Estimated by a model fitted to DFT

Fddd TiGe2(111) on Pm-3n V3Sn(100) by ML-estimated r2SCAN+rVV10 => W_sep 3.36 J m-2
HfN(100)/NdS2(010) stack by ML-estimated r2SCAN+rVV10 (remark: this method failed a lab check: work of separation) => W_sep 1.41 J m-2
Ta3AlC2(0001)/CaF2(110) stack by ML-estimated r2SCAN+rVV10 (remark: this method failed a lab check: work of separation) => W_sep 0.79 J m-2
Ni3C(11-23)/Ca2ZnN2(001) stack by ML-estimated r2SCAN+rVV10 (remark: this method failed a lab check: work of separation) => W_sep 2.32 J m-2